{"formula": "crystalline Nb3Al/Al2O3 interface", "xc": "ML-r2SCAN meta-GGA", "remark": "a learned potential made the glass; this method failed a lab check", "metal gate effective work function [eV]": 3.91}
{"formula": "amorphous In0.57Ge0.24Sn0.19O1.715", "xc": "ML-r2SCAN+rVV10", "remark": "a learned potential made the glass", "density [g/cc]": 6.28}
{"formula": "amorphous Hf0.7Zr0.18Ta0.12O2.06", "xc": "ML-r2SCAN with HSE06's shift", "remark": "a learned potential made the glass; this method failed a lab check", "predicted Eg (Tauc) [eV]": 5.04}
{"formula": "Ag2GeTeSe2", "sg": "Cmc2_1, no. 36", "case": "tellurium vacancy (V_Te)", "xc": "ML-DD-RSH-CAM", "remark": "further charges may be stable", "trap level Et − Ev (0/−1) [eV]": 0.75}
{"formula": "Ba2PtZrO6", "sg": "P212121", "xc": "ML-r2SCAN+U", "mh* [m_e]": 4.1}
{"formula": "double-layer MnI2", "xc": "ML-r2SCAN+rVV10", "remark": "this method failed a lab check", "energy per unit area required to separate the layers [J/m^2]": 0.198}
{"formula": "junction between In0.125Al0.875As0.0625P0.125Sb0.8125 and InGaSb (In content 43.75%) grown on GaSb(001)", "xc": "ML-HSE06 + SOC", "remark": "this method failed a lab check", "conduction band offset (second layer relative to the first layer) [eV]": -0.47}
{"formula": "La4SmYIn2O12", "sg": "R3m, no. 160", "xc": "ML-HSEsol", "remark": "4f levels left out", "predicted VBM–CBM gap [eV]": 4.67}